formula; symmetry; system; theory; surface energy [J/m²]
monoclinic C11H14O4; P21; (3 0 -2) slab; ML-r²SCAN+rVV10; 0.13
orthorhombic Y3AlO; Pmc21; (0 3 1) slab; ML-DFT (r2SCAN); 1.15
orthorhombic Ti2CuGe4; Cmcm; (1 1 1) slab; ML-DFT (LDA); 1.68
orthorhombic Ba6Ti3Te2O18; Imm2; (0 1 1) slab; ML-DFT (r2SCAN); 0.87